I41/amd TaBO4(110) on Fm-3m NiO(100)
functional: ML-r2SCAN+rVV10 with HSE06 band edges
barrier height for holes going from TaBO4 to NiO: -2.50 eV

zinc sulfide (110) (F-43m)/cesium bromide (110) (Pm-3m) heterojunction
functional: ML-r2SCAN+rVV10 with HSE06 band edges
barrier height for holes going from ZnS to CsBr: 0.81 eV

AlGaN2(100) (Pmc2_1) [wurtzite (11-20)]/lanthanum oxide (110) (Ia-3) heterojunction
functional: ML-r2SCAN+rVV10 with HSE06 band edges
barrier height for holes going from AlGaN2 to La2O3: 1.03 eV

gallium selenide (0001) (P6_3/mmc)/calcium monophosphide (10-10) (P-62m) heterojunction
functional: ML-r2SCAN+rVV10 with HSE06 band edges
barrier height for holes going from GaSe to CaP: -1.30 eV

R-3m Th3N4(01-15) on Pmn21 Cu3PSe4(010), fit 2
functional: ML-r2SCAN+rVV10 with HSE06 band edges
barrier height for holes going from Th3N4 to Cu3PSe4: -0.10 eV

Fm-3m KI(100) on C2/m Ga2O3(100)
functional: ML-r2SCAN+rVV10 with HSE06 band edges
barrier height for holes going from KI to Ga2O3: 1.71 eV

rubidium sulfide (111) (Fm-3m)/gallium arsenide (110) (F-43m) heterojunction
functional: ML-r2SCAN+rVV10 with HSE06 band edges
barrier height for holes going from Rb2S to GaAs: 0.71 eV

P4/nmm CaHCl(001) on R3c Ag3AsSe3(11-20)
functional: ML-r2SCAN+rVV10 with HSE06 band edges
barrier height for holes going from CaHCl to Ag3AsSe3: -2.43 eV

beryllium aluminate (101) (Pnma)/Ca3Ti2O7(100) (Cmc2_1) heterojunction
functional: ML-r2SCAN+rVV10 with HSE06 band edges
barrier height for holes going from BeAl2O4 to Ca3Ti2O7: -0.71 eV

P-3m1 MgBe2N2(0001) on P4mm BaTiO3(100)
functional: ML-r2SCAN+rVV10 with HSE06 band edges
barrier height for holes going from MgBe2N2 to BaTiO3: 1.83 eV

tin selenide (010) (Cmcm)/silicon(111) (Fd-3m) heterojunction, fit 2
functional: ML-r2SCAN+rVV10 with HSE06 band edges
barrier height for holes going from SnSe to Si: 0.20 eV

Ba5Sb4(100) (Cmce)/tin diselenide (0001) (P-3m1) heterojunction
functional: ML-r2SCAN+rVV10 with HSE06 band edges
barrier height for holes going from Ba5Sb4 to SnSe2: 0.83 eV

hafnium triselenide (001) (P2_1/m)/sodium chloride (110) (Fm-3m) heterojunction
functional: ML-r2SCAN+rVV10 with HSE06 band edges
barrier height for holes going from HfSe3 to NaCl: 1.80 eV

molybdenum disulfide (0001) (P6_3/mmc)/silicon carbide (111)B (F-43m) heterojunction
functional: ML-r2SCAN+rVV10 with HSE06 band edges
barrier height for holes going from MoS2 to SiC: 0.13 eV

P4/mbm RbAlF4(001) on P63/mmc WSe2(0001)
functional: ML-r2SCAN+rVV10 with HSE06 band edges
barrier height for holes going from RbAlF4 to WSe2: -2.72 eV

I-42d AgGaTe2(110) on C2/c SnNb2O6(100)
functional: ML-r2SCAN+rVV10 with HSE06 band edges
barrier height for holes going from AgGaTe2 to SnNb2O6: 0.91 eV

PtGeSe(010) (Pca2_1)/lithium oxide (111) (Fm-3m) heterojunction
functional: ML-r2SCAN+rVV10 with HSE06 band edges
barrier height for holes going from PtGeSe to Li2O: 0.10 eV

tricalcium tungstate (001) (P2_1/c)/Cu2HgSiTe4(103) (I-42m) heterojunction
functional: ML-r2SCAN+rVV10 with HSE06 band edges
barrier height for holes going from Ca3WO6 to Cu2HgSiTe4: -2.98 eV

Fd-3m La2Hf2O7(110) on I-43d Sc4C3(110)
functional: ML-r2SCAN+rVV10 with HSE06 band edges
barrier height for holes going from La2Hf2O7 to Sc4C3: -4.20 eV

lead selenide (110) (Fm-3m)/InGaO3(0001) (P6_3/mmc) heterojunction
functional: ML-r2SCAN+rVV10 with HSE06 band edges
barrier height for holes going from PbSe to InGaO3: 3.13 eV

indium antimonide (110) (F-43m)/zinc silicate (21-31) (R-3) heterojunction
functional: ML-r2SCAN+rVV10 with HSE06 band edges
barrier height for holes going from InSb to Zn2SiO4: 3.13 eV

InSiTe3(0001) (P-31m)/copper gallium diselenide (110) (I-42d) heterojunction
functional: ML-r2SCAN+rVV10 with HSE06 band edges
barrier height for holes going from InSiTe3 to CuGaSe2: -0.05 eV

praseodymium nitride (100) (Fm-3m)/molybdenum disulfide (0001) (R3m) heterojunction
functional: ML-r2SCAN+rVV10 with HSE06 band edges
remark: 4f levels left out
barrier height for holes going from PrN to MoS2: 0.75 eV

calcium oxide (100) (Fm-3m)/HZO(001) (P2_1) [ferroelectric hafnia (100)] heterojunction
functional: ML-r2SCAN+rVV10 with HSE06 band edges
barrier height for holes going from CaO to HfZrO4: 0.78 eV